Estimated by a model fitted to DFT

With ML-predicted r²SCAN+rVV10, we obtain for Zr5Si3(10-10) [P63/mcm] covered by HoS(100) [Fm-3m] a work of separation of 2.1 J/m².
With ML-predicted r²SCAN+rVV10, we obtain for Pb(111) bonded to corundum-structured In2O3(11−20) (remark: this method failed a lab check: a work of adhesion's change between two substrates) a work of separation of 0.8 J/m².
Calculations on I4/mcm Hf2Ge(211) on I4/mcm Ir3Si(110) with ML-predicted r²SCAN+rVV10 yield a work of separation of 5.7 J/m².
With ML-predicted r²SCAN+rVV10, we obtain for TiN(001) bonded to VSi2(11−21) (remark: this method has passed no lab check, and failed one on pairs that react) a work of separation of 1.9 J/m².
Calculations on Fm-3m Al(110) on Fm-3m TbAs(100) with ML-predicted r²SCAN+rVV10 yield a work of separation of 1.1 J/m².
Calculations on Ag2BaGeS4(001) [I-42m] covered by V3Sn(100) [Pm-3n] with ML-predicted r²SCAN+rVV10 (remark: this method failed a lab check: work of separation) yield a work of separation of 2.4 J/m².
Calculations on Ga(100) [Cmce] covered by CoSi2(111) [Fm-3m] with ML-predicted r²SCAN+rVV10 yield a work of separation of 1.8 J/m².
Calculations on Pnma Pt3Ge2(001) on P63/mmc Co(10-10) with ML-predicted r²SCAN+rVV10 yield a work of separation of 2.8 J/m².
Calculations on MgPd(110) [Pm-3m] covered by W(110) [Im-3m] with ML-predicted r²SCAN+rVV10 yield a work of separation of 4 J/m².
With ML-predicted r²SCAN+rVV10, we obtain for BaTiF6(01-12) [R-3m] covered by TiNiSn(110) [F-43m] a work of separation of 0.9 J/m².
Calculations on SrPd5(0001) [P6/mmm] covered by CaAg(010) [Cmcm] with ML-predicted r²SCAN+rVV10 yield a work of separation of 3.1 J/m².
Calculations on Co2MnSn(110) [Fm-3m] covered by Nb(110) [Im-3m] with ML-predicted r²SCAN+rVV10 yield a work of separation of 4.2 J/m².
With ML-predicted r²SCAN+rVV10, we obtain for Pb(001) bonded to baddeleyite-structured HfO2(−111) (remark: this method failed a lab check: a work of adhesion's change between two substrates) a work of separation of 0.5 J/m².
With ML-predicted r²SCAN+rVV10, we obtain for WC(10-10) [P-6m2] covered by SrNb4O6(001) [P4/mmm] a work of separation of 2.9 J/m².
With ML-predicted r²SCAN+rVV10, we obtain for ThRh3(110) [Pm-3m] covered by Ta(110) [Im-3m] a work of separation of 5.3 J/m².
Calculations on TaP(101) [I41md] covered by Ca(111) [Fm-3m] with ML-predicted r²SCAN+rVV10 yield a work of separation of 2.9 J/m².